{"formula": "CuSe2/Ge(110) stack", "xc": "ML-r²SCAN with HSE06 band edges", "remark": "this method failed a lab check", "Schottky barrier Φn [eV]": 0.44}
{"formula": "LaSe on c-BN(110)", "xc": "ML-r²SCAN with HSE06 band edges", "remark": "this method failed a lab check", "Schottky barrier Φn [eV]": 1.80}
{"formula": "NbPd3/GaN(0001) stack", "xc": "ML-r²SCAN with HSE06 band edges", "remark": "this method failed a lab check", "Schottky barrier Φn [eV]": 1.04}
{"formula": "LaTe on O-terminated diamond(111)", "xc": "ML-r²SCAN with HSE06 band edges", "remark": "this method failed a lab check", "Schottky barrier Φn [eV]": 3.86}
{"formula": "TaIr3/6H-SiC(000-1) stack", "xc": "ML-r²SCAN with HSE06 band edges", "remark": "this method failed a lab check", "Schottky barrier Φn [eV]": 0.89}
{"formula": "SnP3/CdSe(0001) stack", "xc": "ML-r²SCAN with HSE06 band edges", "remark": "this method failed a lab check", "Schottky barrier Φn [eV]": -0.03}
{"formula": "OsB2/GaN(10-10) stack", "xc": "ML-r²SCAN with HSE06 band edges", "remark": "this method failed a lab check", "Schottky barrier Φn [eV]": 0.56}
{"formula": "YGe/diamond(100) stack", "xc": "ML-r²SCAN with HSE06 band edges", "remark": "this method failed a lab check", "Schottky barrier Φn [eV]": 4.36}
{"formula": "V2AlC/AlGaSb2(110) stack", "xc": "ML-r²SCAN with HSE06 band edges", "remark": "this method failed a lab check", "Schottky barrier Φn [eV]": 0.28}
{"formula": "Mo3Ge on AlGaN2(0001)", "xc": "ML-r²SCAN with HSE06 band edges", "remark": "this method failed a lab check", "Schottky barrier Φn [eV]": 1.65}
{"formula": "Ag3Sn/Si(100) stack", "xc": "ML-r²SCAN with HSE06 band edges", "remark": "this method failed a lab check", "Schottky barrier Φn [eV]": 0.59}
{"formula": "V2C/N-terminated diamond(111) stack", "xc": "ML-r²SCAN with HSE06 band edges", "remark": "this method failed a lab check", "Schottky barrier Φn [eV]": 1.95}